Estimated by a model fitted to DFT

P-62m Pd2Si(0001) on P4/mbm Mo3B2(110) by ML-r2SCAN+rVV10 => work of separation 4 J/m²
Tl2PtCl6(100) deposited on Ag2BaSnS4(001) by ML-r2SCAN+rVV10 => work of separation 0.4 J/m²
In(101) deposited on RuSb2(010) by ML-r2SCAN+rVV10 (remark: this method failed a lab check: work of separation) => work of separation 1.29 J/m²
Zr5Al3C(0001) deposited on Ge4As2Te7(0001) by ML-r2SCAN+rVV10 (remark: this method failed a lab check: work of separation) => work of separation 2.44 J/m²
BaNbO3(111) deposited on Li2Se(111) by ML-r2SCAN+rVV10 (remark: this method failed a lab check: work of separation) => work of separation 1.03 J/m²
NaBr(110) deposited on RbHoSe2(10-14) by ML-r2SCAN+rVV10 => work of separation 0.42 J/m²
R-3m NaInSe2(10-14) on Pbca ZnSb(100) by ML-r2SCAN+rVV10 => work of separation 0.29 J/m²
Mo3Ge(110) deposited on BaZrO3(110) by ML-r2SCAN+rVV10 (remark: this method failed a lab check: work of separation) => work of separation 1.9 J/m²
MgB2(10-10) deposited on Ta2AlC(0001) by ML-r2SCAN+rVV10 => work of separation 5.54 J/m²
TmN(100) deposited on InAs(110) by ML-r2SCAN+rVV10 => work of separation 0.58 J/m²
TaNi2(001) deposited on hexagonal GaN(10-10) by ML-r2SCAN+rVV10 (remark: this method failed a lab check: work of separation) => work of separation 2.79 J/m²
KBiS2(11-20) deposited on AgYTe2(100) by ML-r2SCAN+rVV10 => work of separation 0.28 J/m²
Hf5Te4(110) deposited on HfSi2(010) by ML-r2SCAN+rVV10 => work of separation 2.25 J/m²
Mo2GaC(0001) deposited on BP(111)B by ML-r2SCAN+rVV10 (remark: this method failed a lab check: work of separation) => work of separation 3.5 J/m²
fcc Co(100) deposited on hexagonal CdS(11-20) by ML-r2SCAN+rVV10 (remark: this method failed a lab check: work of separation) => work of separation 2.13 J/m²
Cs2GeF6(110) deposited on BP(110) by ML-r2SCAN+rVV10 => work of separation 0.43 J/m²
Cmc21 BaMgF4(010) on P63/mmc LaSeF(10-12) by ML-r2SCAN+rVV10 => work of separation 1.1 J/m²
Nb3B4(001) deposited on YCuS2(100) by ML-r2SCAN+rVV10 (remark: this method failed a lab check: work of separation) => work of separation 1.65 J/m²
AlAs(110) deposited on KYS2(0001) by ML-r2SCAN+rVV10 => work of separation 0.22 J/m²
Ta2Si(211) deposited on CaF2(111) by ML-r2SCAN+rVV10 (remark: this method failed a lab check: work of separation) => work of separation 0.71 J/m²
Pnma PdSi(011) on Pnma SrZnO2(001) by ML-r2SCAN+rVV10 (remark: this method failed a lab check: work of separation) => work of separation 1.76 J/m²
β-MoTe2(001) deposited on ScAlCO(01-12) by ML-r2SCAN+rVV10 (remark: this method failed a lab check: work of separation) => work of separation 0.52 J/m²
PtCoO2(0001) deposited on Ti3AlC(111) by ML-r2SCAN+rVV10 => work of separation 7.23 J/m²
P42/mnm MgF2(110) on P4/nmm BiOI(001) by ML-r2SCAN+rVV10 => work of separation 0.17 J/m²
Pt3Sn(111) on Sc-ended ScB2(0001) (aluminium diboride structure) by ML-r2SCAN+rVV10 (remark: this method has passed no lab check, and failed one on pairs that react) => work of separation 4.34 J/m²
B6P(0001) deposited on 4H SiC(0001)A by ML-r2SCAN+rVV10 => work of separation 4.23 J/m²
Nb(110) deposited on SrMoO4(112) (scheelite type) by ML-r2SCAN+rVV10 (remark: this method failed a lab check: a work of adhesion's change between two substrates) => work of separation 1.7 J/m²
W2C(101) deposited on TaSe3(10-1) by ML-r2SCAN+rVV10 => work of separation 1.82 J/m²
ZrRh3(110) deposited on Nb2O5(100) by ML-r2SCAN+rVV10 (remark: this method failed a lab check: work of separation) => work of separation 2.13 J/m²
Pbcn AlTaO4(010) on P63/mmc MoSe2(0001) by ML-r2SCAN+rVV10 => work of separation 0.37 J/m²
ScPt(111) deposited on RuO2(101) by ML-r2SCAN+rVV10 => work of separation 4.04 J/m²
Ni2B(101) deposited on AgAlS2(110) by ML-r2SCAN+rVV10 (remark: this method failed a lab check: work of separation) => work of separation 1.74 J/m²